| Formula | Symmetry | Theory | Minimum plasma frequency [eV] |
|---|---|---|---|
| RhPdPt2 | R-3m | ML-DFT-r2SCAN | 5.72 |
| NbCoGe | P4/nmm, tetragonal | ML-DFT-r2SCAN | 1.93 |
| Y4Lu3ZrGa3Pt | Pnma | ML-DFT-r2SCAN | 1.33 |
| Y2Ga3Si5 | R-3m, rhombohedral | ML-DFT-r2SCAN | 2.24 |
| Ca2Zn2Al | Immm, orthorhombic | ML-DFT-r2SCAN | 3.49 |
| Ta7Nb5ZnSi | R-3m | ML-DFT-r2SCAN | 2.66 |
| Ta3Ti3Rh2 | Immm, orthorhombic | ML-DFT-r2SCAN | 2.97 |
| La4NiAl | P21/m, monoclinic | ML-DFT-r2SCAN | 2.08 |
| Cr3Te4 | C2/m, monoclinic | ML-DFT-r2SCAN | 1.74 |
| Eu3CuGa3Si2 | P-62m | ML-DFT-r2SCAN | 2.26 |
| Mo3N2H | P63/mmc, hexagonal | ML-DFT-r2SCAN | 4.00 |
| YAg3Br7 | Cm, monoclinic | ML-DFT-r2SCAN | 0.45 |
| Ba4La2Y3Sn6 | C2 | ML-DFT-r2SCAN | 0.73 |
| PuHf8ZrAuN2 | R-3m, rhombohedral | ML-DFT-r2SCAN | 1.45 |
| Sn3Au2Zn4 | Imm2, orthorhombic | ML-DFT-r2SCAN | 5.33 |
| Ti2Zr3Ge3 | Cmcm, orthorhombic | ML-DFT-r2SCAN | 2.01 |
| Ce18Sc8Sb6N5 | P3m1, trigonal | ML-DFT-r2SCAN | 0.81 |
| Y2Ca3Ag2 | C2/m, monoclinic | ML-DFT-r2SCAN | 2.01 |
| Ba2As4In3Sn | P-4m2, tetragonal | ML-DFT-r2SCAN | 0.68 |
| TaCo4Al3 | I4/mmm, tetragonal | ML-DFT-r2SCAN | 1.91 |
| RbEu2Cl6 | P-31m, trigonal | ML-r2SCAN+rVV10 | 0.04 |
| MgSc5Cu5PdRh | P4/mmm, tetragonal | ML-DFT-r2SCAN | 3.77 |
| HfPt6Zn6 | Immm | ML-DFT-r2SCAN | 3.42 |
| Ca2ZnAl | P4/mmm | ML-DFT-r2SCAN | 4.80 |